# Surrogate-model predictions for possibly hypothetical materials (not simulated directly)

We ran ML-r2SCAN meta-GGA on a CaTi electrode on HfO2 (remark: a learned potential made the glass; this method failed a lab check) and found that its EWF is 3.3 eV.
We ran ML-r2SCAN meta-GGA on a BePd electrode on HfO2 (remark: a learned potential made the glass; this method failed a lab check) and found that its EWF is 3.9 eV.
We ran ML-r2SCAN meta-GGA on an AlV electrode on Al2O3, interfacial oxygen 2 nm⁻² (remark: a learned potential made the glass; this method failed a lab check) and found that its EWF is 3.9 eV.
We ran ML-r2SCAN meta-GGA on a crystalline Mo3Ta electrode on Al2O3 (remark: a learned potential made the glass; this method failed a lab check) and found that its EWF is 4.2 eV.
When a crystalline HfMoC2 electrode on Al2O3 is calculated with ML-r2SCAN meta-GGA (remark: a learned potential made the glass; this method failed a lab check), the EWF is 3.9 eV.
We ran ML-r2SCAN meta-GGA on Ta3Co on amorphous ZrO2 (remark: a learned potential made the glass; this method failed a lab check) and found that its EWF is 4.0 eV.
When a TcW electrode on Al2O3 is calculated with ML-r2SCAN meta-GGA (remark: a learned potential made the glass; this method failed a lab check), the EWF is 4.1 eV.
We ran ML-r2SCAN meta-GGA on a Pt3Co electrode on HfO2 (remark: a learned potential made the glass; this method failed a lab check) and found that its EWF is 5.0 eV.
We ran ML-r2SCAN meta-GGA on largely disordered AlY on amorphous HfO2 with 4.5 O/nm² between them (remark: a learned potential made the glass; this method failed a lab check) and found that its EWF is 3.4 eV.
We ran ML-r2SCAN meta-GGA on a crystalline Ir3Ni electrode on HfO2, interfacial oxygen 4.5 nm⁻² (remark: a learned potential made the glass; this method failed a lab check) and found that its EWF is 5.5 eV.
When Ti3Be on amorphous HfSiO4 is calculated with ML-r2SCAN meta-GGA (remark: a learned potential made the glass; this method failed a lab check), the EWF is 3.9 eV.
When an Al electrode on ZrO2 is calculated with ML-r2SCAN meta-GGA (remark: a learned potential made the glass; this method failed a lab check), the EWF is 3.7 eV.
When a Sb3Sc electrode on ZrO2 is calculated with ML-r2SCAN meta-GGA (remark: a learned potential made the glass; this method failed a lab check), the EWF is 3.9 eV.
When a Be3Co electrode on Al2O3, interfacial oxygen 7 nm⁻² is calculated with ML-r2SCAN meta-GGA (remark: a learned potential made the glass; this method failed a lab check), the EWF is 3.9 eV.
When a crystalline Cd electrode on HfSiO4 is calculated with ML-r2SCAN meta-GGA (remark: a learned potential made the glass; this method failed a lab check), the EWF is 4.2 eV.
We ran ML-r2SCAN meta-GGA on Ta3Lu on amorphous HfO2 (remark: a learned potential made the glass; this method failed a lab check) and found that its EWF is 3.4 eV.